Estimates, from a fitted model

# ML-estimated atomic volume [Å³]; ML-estimated total thermal conductivity [W/m·K]
NaH4SeNO4 | 11.1 1.0
Nd3AuO6 | 14.8 2.5
Tl15AsSe8I24O8F6 | 31 0.35
SrMgGeSe4 | 27 1.0
Ca2NiGe2O7 | 13.2 2.8
AgSeCO3F3 | 14.3 0.59
Ho3Mg6Si2 (holmium magnesium silicide) | 23 9
Tl2PbCl6 (thallium lead chloride) | 28 0.52